Machine-learning estimates, not calculations

Formula; Theory; Remark; Work of separation W_sep [J/m2]
RuAl(110) bonded to Nb₂O₅(110) (B-type pentoxide type); estimated r2SCAN+rVV10; this method failed a lab check: a work of adhesion's change between two substrates; 1.33
Rh(001) on Ti-ended Ti2SnC(0001) (211 MAX structure); estimated r2SCAN+rVV10; this method has passed no lab check, and failed one on pairs that react; 6.25
TiAl₃(101) [I4/mmm]/TaTe₂(201̄) [C2/m] interface; estimated r2SCAN+rVV10; -; 1.25
P63/mmc Co(10-10) on Fm-3m Co2MnSi(111); estimated r2SCAN+rVV10; -; 4.49
Pd₄Se(100) [P4̄2₁c]/CaZn₂As₂(101̄1) [P3̄m1] interface; estimated r2SCAN+rVV10; this method failed a lab check: work of separation; 1.93
R-3m Bi4Se3(0001) on Pnma Sn2S3(001); estimated r2SCAN+rVV10; this method failed a lab check: work of separation; 0.29
LaCd(110) [Pm3̄m]/Mn₂Au(001) [I4/mmm] interface; estimated r2SCAN+rVV10; -; 2.37
MoO₂(100) [P4₂/mnm]/SnSe(100) [Pnma] interface; estimated r2SCAN+rVV10; this method failed a lab check: work of separation; 0.42
P4/mmm MnPd(110) on P6/mmm YGa2(0001); estimated r2SCAN+rVV10; -; 2.94
La₁₀Si₈O₃(101̄0) [P6/mmm]/ThTe(111) [Pm3̄m] interface; estimated r2SCAN+rVV10; -; 1.92
Imm2 Cu2GeTe3(010) on I4/mmm ZrAl3(101); estimated r2SCAN+rVV10; -; 1.61
Y₃Ge₄(001) [Cmcm]/CsPbBr₃(010) [Pnma] interface; estimated r2SCAN+rVV10; this method failed a lab check: work of separation; 1.11
Nb₅Se₄(110) [I4/m]/MoO₂(100) [P4₂/mnm] interface; estimated r2SCAN+rVV10; -; 0.91
K(110) [Im3̄m]/YNiBi(110) [F4̄3m] interface; estimated r2SCAN+rVV10; this method failed a lab check: work of separation; 0.76
In(001) [I4/mmm]/RhSi(111) [P2₁3] interface; estimated r2SCAN+rVV10; -; 2.57
KInTe₂(211) [I4/mcm]/MgF₂(110) [P4₂/mnm] interface; estimated r2SCAN+rVV10; -; 0.51